| compound | space group | case | functional | remark | ionization energy [eV] |
|---|---|---|---|---|---|
| In3AlO6 | R-3 | (21-31) facet | ML-PBEsol | - | 5.78 |
| CaMg5As4 | P-3m1 | (10-12) facet | ML-r2SCAN+rVV10 | - | 4.15 |
| NH4CuF3 | Fdd2 | (100) facet | ML-r2SCAN+rVV10 | - | 6.31 |
| ZrO(SeO3) | P2_1/m | (100) facet | ML-r²SCAN | - | 7.12 |
| K7SrAl8O15N | P-1 | (01-1) surface | ML-r²SCAN | - | 2.93 |
| NaBiCl4 | I4_1/amd | (100) facet | ML-r²SCAN | - | 7.70 |
| LiMgAs | I-4m2 | (103) facet | ML-r2SCAN+rVV10 | - | 4.26 |
| CoGe10Bi6Te21 | R-3 | (0001) facet | ML-r2SCAN+rVV10 | - | 4.98 |
| BaHgS2 | R3m | (11-20) surface | ML-r2SCAN+rVV10 | - | 4.76 |
| LuAsO3 | P6_322 | (10-10) facet | ML-r2SCAN+rVV10 | - | 5.93 |
| K4Rb2Ti2O7 | P21/c | (10-2) surface | ML-r²SCAN | - | 3.64 |
| Zr2GeO6 | I4_1/a | (100) facet | ML-r²SCAN | - | 7.49 |
| Pr2WN4 | Fddd | (001) surface | ML-r²SCAN | 4f levels left out | 4.85 |
| Li4Mg3Si2N6 | C2/c | (10-1) facet | ML-r2SCAN+rVV10 | - | 3.62 |
| Ba2MnSe3 | Pnma | (101) facet | ML-r2SCAN+rVV10 | - | 3.69 |
| InGa2P3 | I-4m2 | (100) facet | ML-r2SCAN+rVV10 | - | 5.52 |